These calculated values have been blurred a little, so none is exact

| Compound | Space group | System | Method | Remark | (2-/4-) thermodynamic transition level above the valence band edge [eV] |
|---|---|---|---|---|---|
| monoclinic HfO2 | P21/c | Si on Hf's site next to Sr on Hf's site | approximate DFT-HSE06 | some electrons of Si_Hf–Sr_Hf(-4) may be the host's own | 5.29 |